These calculated values have been blurred a little, so none is exact

According to approximate HSE06 hybrid DFT, Ti_Hf–Si_Hf in monoclinic hafnia (No. 14) has a binding energy for Si_Hf^0 + Ti_Hf^-1 → (Si_Hf-Ti_Hf)^-1 (positive = bound) of 0.42 eV.
According to approximate HSE06 hybrid DFT, Pt_Si–In_Si in diamond cubic silicon (No. 227) has a binding energy for In_Si^-1 + Pt_Si^+1 → (In_Si-Pt_Si)^0 (positive = bound) of 0.77 eV.